ML-HSE06 + spin-orbit coupling gives the junction between AlGaN (Al fraction 0.4375) and InAlN (In fraction 0.0625), strained to GaN (0001) (remark: this method failed a lab check) a conduction band offset of In0.0625Al0.9375N with respect to Al0.4375Ga0.5625N of 0.5 eV.

ML-HSE06 + spin-orbit coupling gives GaAs/In0.8125Al0.0625Ga0.125As on GaAs(001) (remark: this method failed a lab check) a conduction band offset of In0.8125Al0.0625Ga0.125As with respect to GaAs of -0.5 eV.

ML-HSE06 + spin-orbit coupling predicts that the junction between Hg0.375Cd0.125Mg0.5Te and CdTe, strained to Cd0.8125Mg0.1875Te (001) (remark: this method failed a lab check) has a conduction band offset of CdTe with respect to Hg0.375Cd0.125Mg0.5Te of 0.1 eV.

ML-HSE06 + spin-orbit coupling predicts that In0.5625Ga0.4375As0.8125P0.1875/Al0.8125Ga0.1875As on GaAs(110) (remark: this method failed a lab check) has a conduction band offset of Al0.8125Ga0.1875As with respect to In0.5625Ga0.4375As0.8125P0.1875 of 0.5 eV.